formula, symmetry, case, method, energy to exchange two nearby atoms [eV]
Y2MnBBi, C2/m, "single Y ↔ Mn site swap, charge: 0", ML-DFT-r2SCAN, 2.44
Cd3Ni2, P-3m1, "single Cd ↔ Ni site swap, charge: 0", ML-DFT-r2SCAN, 0.91